crystal, symmetry, case, method, ionisation energy [eV]
triclinic Y7C2NI12 (10-1) surface, "P-1, No. 2", from the bulk band edges, ML-DFT-r2SCAN, 4.93
orthorhombic Ge2CSnS4 (210) surface, "Pmn21, No. 31", from the bulk band edges, ML-DFT-r2SCAN, 5.93